Predictions of a model fitted to DFT for materials that may not exist (not simulated directly):

formula & method & remark & unrelaxed work of separation [J m-2] \\
\hline
Ta3Hf on amorphous ZrO2 & ML-r2SCAN & a learned potential made the glass & 3.95 \\
Cu$_3$Mo gate electrode on amorphous Al$_2$O$_3$ & ML-r2SCAN & a learned potential made the glass & 1.15 \\
largely disordered Hf$_3$Ca gate electrode on amorphous SiO$_2$ & ML-r2SCAN & a learned potential made the glass & 3.85 \\
crystalline Sc$_3$Be gate electrode on amorphous HfSiO$_4$, interfacial oxygen 2 nm⁻² & ML-r2SCAN & a learned potential made the glass & 3.42 \\